Estimated by a model fitted to DFT

{"compound": "alpha-aluminium oxide", "space_group": "#167", "system": "complex formed by a Na atom occupying an Al lattice site and an Ag atom occupying an Al lattice site", "method": "surrogate HSE06 hybrid DFT", "binding energy (positive if they attract) (between neutral defects) [eV]": 1.19}